Surrogate-model predictions

crystal & method & remark & result \\
\hline
CaGeN₂(001) (I4̄2d) grown on BaWO₄(001) (I4₁/a) & ML-predicted r²SCAN+rVV10 & - & work per unit area to separate the interface into two free surfaces 1.2 J m⁻² \\
I4/mcm W2B(101) on I4/mmm WSi2(001) & ML-predicted r²SCAN+rVV10 & - & work per unit area to separate the interface into two free surfaces 4.7 J m⁻² \\
W-terminated WC(0001) (tungsten carbide structure)/Cu₃Au(111) interface & ML-predicted r²SCAN+rVV10 & this method has passed no lab check, and failed one on pairs that react & reversible work per unit area to separate the interface into two free surfaces 4 J m⁻² \\
C2/m Ta2Te3(20-1) on P63/mmc Co(0001) & ML-predicted r²SCAN+rVV10 & - & work per unit area to separate the interface into two free surfaces 1.1 J m⁻² \\
MoSi-terminated Mo₃Si(001) (A15 structure)/Hf(0001) interface & ML-predicted r²SCAN+rVV10 & this method has passed no lab check, and failed one on pairs that react & reversible work per unit area to separate the interface into two free surfaces 4.2 J m⁻² \\
FePt(101) (P4/mmm) grown on Co₂B(211) (I4/mcm) & ML-predicted r²SCAN+rVV10 & - & work per unit area to separate the interface into two free surfaces 3.9 J m⁻² \\
TaSi₂(112̄1) (C40 structure)/Re(0001) interface & ML-predicted r²SCAN+rVV10 & this method has passed no lab check, and failed one on pairs that react & reversible work per unit area to separate the interface into two free surfaces 4.8 J m⁻² \\
TiGa₃(001) (I4/mmm) grown on CdS(110) (F4̄3m) & ML-predicted r²SCAN+rVV10 & this method failed a lab check: work of separation & work per unit area to separate the interface into two free surfaces 1.4 J m⁻² \\
Cu(111) on WSi2(101) (molybdenum disilicide structure) & ML-predicted r²SCAN+rVV10 & this method has passed no lab check, and failed one on pairs that react & reversible work per unit area to separate the interface into two free surfaces 3.4 J m⁻² \\
ScAl₃(111) (Pm3̄m) grown on Ba₂MgWO₆(111) (Fm3̄m) & ML-predicted r²SCAN+rVV10 & this method failed a lab check: work of separation & work per unit area to separate the interface into two free surfaces 1.8 J m⁻² \\
V₃B₄(001) (Immm) grown on V₃Sb(110) (Pm3̄n) & ML-predicted r²SCAN+rVV10 & - & work per unit area to separate the interface into two free surfaces 6 J m⁻² \\
LaB₆(111) (calcium hexaboride structure)/Ir(001) interface & ML-predicted r²SCAN+rVV10 & this method has passed no lab check, and failed one on pairs that react & reversible work per unit area to separate the interface into two free surfaces 3.6 J m⁻² \\